a-SiMgTaON (23.9 at.% Si, 9.9 at.% Mg, 4.2 at.% Ta, 49.6 at.% O and 12.4 at.% N) by an ML model of a learned potential → density (d) 3.33 g cm⁻³
amorphous As15Ge10S65Se10 by an ML model of a learned potential → density (d) 2.71 g cm⁻³